Estimates for ideal, clean interfaces

Within ML-r2SCAN+rVV10, Ho(0001) covered by Nb(111) is found to have a work of separation W_sep of 3.37 J m⁻².